Machine-learning estimates, not calculations

With surrogate HSE06, we obtain for a defect pair of an As atom occupying a Si lattice site and N in an interstitial position in α-quartz silica (P3₂21) a binding energy (positive if they attract) (As_Si(+1) + N_i(+2) → As_Si–N_i(+3)) of -2.21 eV.
Calculations on a defect pair of a B atom occupying a Hf lattice site and a Sr atom occupying a Hf lattice site in monoclinic hafnium oxide with ML-HSE06 (remark: shallow levels aren't counted) yield a transition level above valence band (0/-1) of 0.85 eV.
With ML-predicted r2SCAN, we obtain for Mg migration by the vacancy mechanism in SiC (F-43m) (3C, on Si's site, paired with a vacancy of Si, charge +2) a migration barrier of 5.34 eV.
Calculations on Be on Ga's site next to Ti on Ga's site in wurtzite GaN (P63mc) with ML-predicted HSE06 yield a binding energy (positive if they attract) (Be_Ga(-1) + Ti_Ga(+1) → Be_Ga–Ti_Ga(0)) of 0.58 eV.
With surrogate HSE06, we obtain for a defect pair of an In atom occupying a Zr lattice site and a Si atom occupying a Zr lattice site in ordered Hf₀.₅Zr₀.₅O₂ (Pc) (an ordered alloy) (remark: shallow levels aren't counted) a transition level above valence band (0/-1) of 1.12 eV.
With surrogate HSE06, we obtain for a defect pair of substitutional B and substitutional Co in α-germanium a binding energy (positive if they attract) (B_Ge(-1) + Co_Ge(0) → B_Ge–Co_Ge(-1)) of 0.06 eV.
Calculations on a defect pair of N in an interstitial position and the Si self-interstitial in diamond cubic silicon with estimated HSE06 yield a binding energy (positive if they attract) (between neutral defects) of 3.02 eV.
With ML-predicted HSE06, we obtain for a defect pair of a Be atom occupying an Al lattice site and a Zn atom occupying an Al lattice site in alpha-alumina (R3̄c) a binding energy (positive if they attract) (Be_Al(0) + Zn_Al(-1) → Be_Al–Zn_Al(-1)) of 0.27 eV.
Calculations on Hf on Zr's site next to interstitial Cl in monoclinic ZrO2 (P21/c) with surrogate HSE06 yield a binding energy (positive if they attract) (Hf_Zr(0) + Cl_i(-1) → Hf_Zr–Cl_i(-1)) of 0.12 eV.
Calculations on Sb on Si's site next to interstitial F in zinc-blende SiGe (F-43m) (an ordered alloy) with ML-HSE06 yield a binding energy (positive if they attract) (between neutral defects) of 1.5 eV.
Calculations on vacancy-mediated Te diffusion on the C sublattice in diamond-cubic carbon (Fd3̄m) (q=-2) with estimated r2SCAN yield a migration barrier of 9.95 eV.
With ML-estimated HSE06, we obtain for a defect pair of an In vacancy and K in an interstitial position in bixbyite indium oxide (Ia3̄) a binding energy (positive if they attract) (Fermi level at the host's own trapped hole's level) of -0.13 eV.